Machine-learning estimates, not calculations

compound; theory; remark; work of separation [J m⁻²]
W(111) [Im3̄m]/MgBe₂N₂(0001) [P3̄m1] junction; estimated r2SCAN+rVV10; this method failed a lab check: work of separation; 1.56
Ia-3 Gd2O3(110) on F-43m SiGe(110); estimated r2SCAN+rVV10; -; 1.78
ThRh₃(111) [Pm3̄m]/ZrRh₃(111) [Pm3̄m] junction; estimated r2SCAN+rVV10; -; 4.49
Cmc21 Bi2SiO5(100) on Fm-3m LuN(100); estimated r2SCAN+rVV10; -; 1.72
AlF₃(0001) [R3̄c]/MgPdF₆(0001) [R3̄] junction; estimated r2SCAN+rVV10; -; 1.12
SnO₂(100) [P4₂/mnm]/GdVO₄(100) [I4₁/amd] junction; estimated r2SCAN+rVV10; -; 0.67
Cu₃Al(001) [Pmmn]/Li₃P(101̄0) [P6₃/mmc] junction; estimated r2SCAN+rVV10; this method failed a lab check: work of separation; 1.33
PtSe₂(0001) [P3̄m1]/NbPd₃(112) [I4/mmm] junction; estimated r2SCAN+rVV10; -; 1.64
P63/mmc Lu(10-11) on P63mc ZnO(10-10); estimated r2SCAN+rVV10; this method failed a lab check: work of separation; 3.18
VTc(111) [Pm3̄m]/Ni₂Si(101) [Pnma] junction; estimated r2SCAN+rVV10; -; 4.61
Ta₃B₂(110) [P4/mbm]/LaSe(100) [Fm3̄m] junction; estimated r2SCAN+rVV10; -; 2.46
KMnF₃(111) [Pm3̄m]/FeAs₂(001) [Pnnm] junction; estimated r2SCAN+rVV10; -; 0.97